# Surrogate-model predictions for possibly hypothetical materials (not simulated directly)

When triclinic Cu₁₆PtSc₁₅Te₂₄S₈ (space group P1) is calculated with ML-r2SCAN+rVV10, the formation energy from the elements is -1.01 eV atom⁻¹.
We ran ML-HSE06 + spin-orbit coupling on the junction between InₓGa₁₋ₓP (x = 0.1875) and GaAs on InP(001) (remark: this method failed a lab check) and found that its conduction band step from In₀.₁₈₇₅Ga₀.₈₁₂₅P to GaAs is -0.27 eV.
When Pd2AgGe4 (space group R-3m) is calculated with ML-r2SCAN meta-GGA, the formation energy from the elements is -0.07 eV atom⁻¹.
When Zr2Sn3Pb3O16 (space group Pmma) is calculated with ML-HSE06 hybrid DFT, the estimated electronic band gap is 2.02 eV.
When a Ca-site vacancy (V_Ca) in orthorhombic calcium lead telluride CaPbTe₂ (space group Ama2) is calculated with ML-r2SCAN with HSE06 band edges (remark: further charges may be stable), the E(0/1−) - E_VBM is 0.05 eV.
We ran ML-r2SCAN, from the Fermi surface on orthorhombic Ho₇Ga₇Ni₇B₃Pd (space group Pnma) and found that its mean plasma frequency is 2.03 eV.
We ran ML-HSE06 hybrid DFT on triclinic Ca₂La₈GeSi₅O₂₆ (space group P1) and found that its estimated electronic band gap is 6.33 eV.
We ran ML-DFT (PBEsol) on tetragonal RuPu₇Si₈O₃₂ (space group I4̄2m) and found that its estimated electronic band gap is 0.11 eV.
When the (001) surface of orthorhombic copper rhodium oxide CuRh₂O₄ (space group Pnma) is calculated with ML-r2SCAN meta-GGA, the surface formation energy is 1.38 J/m^2.
We ran ML-r2SCAN with HSE06's shift on a-Ge₀.₄₅Se₀.₃₅Ga₀.₂ (remark: a learned potential made the glass; this method failed a lab check) and found that its estimated Tauc band gap is 0.77 eV.
When Rb3AuO2 (space group P42/mnm) is calculated with ML-r2SCAN meta-GGA (remark: without LO-TO splitting), the highest Γ-point phonon frequency is 581 cm⁻¹.
We ran ML-r2SCAN meta-GGA on a neutral Al-site vacancy (V_Al) in orthorhombic titanium aluminum nitride Ti₂AlN (space group Amm2) (Al-rich chemical potentials) and found that its defect formation enthalpy ΔHf is 2.22 eV.
We ran ML-r2SCAN+U+rVV10, with HSE06's ε∞ on triclinic manganese vanadium zinc oxide Mn₃V₂ZnO₁₃ (space group P1̄) and found that its static k value is 13.7.
We ran ML-r2SCAN+rVV10 on Hf6PtC4 (space group Cmcm) and found that its bulk modulus K is 216 GPa.
When crystalline GaCaN2 on amorphous HfO2 is calculated with ML-r2SCAN meta-GGA (remark: a learned potential made the glass), the unrelaxed work of adhesion is 2.62 J/m^2.
When a dilute Si solute in Hf (space group P6/mmm) is calculated with ML-r2SCAN meta-GGA, the dissolution energy from the elemental solute is -0.58 eV.
We ran ML-r2SCAN meta-GGA on hexagonal LaNi₃Ga₂ intermetallic (space group P6/mmm) and found that its formation energy from the elements is -0.50 eV atom⁻¹.
When the junction between ZnₓCd₁₋ₓTe (x = 0.0625) and CdSe₁₋ₓTeₓ (x = 0.9375) on CdTe(001) is calculated with ML-HSE06 + spin-orbit coupling (remark: this method failed a lab check), the valence band step from CdSe₀.₀₆₂₅Te₀.₉₃₇₅ to Zn₀.₀₆₂₅Cd₀.₉₃₇₅Te is 0.02 eV.
We ran ML-HSE06 hybrid DFT on orthorhombic Pb₇Zr₈SiO₃₂ (space group Fmm2) and found that its estimated electronic band gap is 2.55 eV.
When a F dopant on an O site (F_O) in monoclinic SbPO₄ (space group P2₁/m) is calculated with ML-HSE06 hybrid DFT (remark: further charges may be stable), the E(1+/0) - E_VBM is 3.59 eV.
When triclinic Ca₂TiO₃F₂ (space group P1̄) (T/K = 300) is calculated with ML-r2SCAN meta-GGA, the isotopically pure κph is 3.6 W/m·K.
When orthorhombic Tl₉Ge₂Pt₃I₁₂Br₁₃ (space group Pna2₁) is calculated with ML-r2SCAN+rVV10, the electron effective mass is 0.78 mₑ.
We ran ML-r2SCAN+rVV10 with HSE06 band edges on a PdBi₂ contact to SnSe monolayer (remark: this method failed a lab check) and found that its n-type Schottky barrier is 0.60 eV.
We ran ML-HSE06 hybrid DFT on the (211) surface of ThAg2SeS2 (space group Pm-3m) (from the bulk band edges) and found that its IP is 5.65 eV.